Machine-learning estimates, not calculations

Fm-3m TaN(100) on P-3m1 PtS2(0001)
functional: surrogate r²SCAN+rVV10
remark: this method failed a lab check: work of separation
interface separation energy: 1.62 J m-2

MoP(0001) covered by HfMo2(111)
functional: surrogate r²SCAN+rVV10
interface separation energy: 6.25 J m-2

SrCN2(01-12) covered by LaRh2(110)
functional: surrogate r²SCAN+rVV10
remark: this method failed a lab check: work of separation
interface separation energy: 1.2 J m-2

Cu3NbS4(110) covered by Ti2GaC(0001)
functional: surrogate r²SCAN+rVV10
remark: this method failed a lab check: work of separation
interface separation energy: 2.72 J m-2